Estimates, from a fitted model

// Ir2.2Pd1.8: ML-estimated C11 is 409 GPa

Table 1. Selected properties of Mg0.73Sr0.27O. ML-estimated elastic constant c11: 229 gigapascals

The ML-estimated elastic constant C11 of Zr0.96Re0.04Br3.1 is on the order of 25.4 GPa.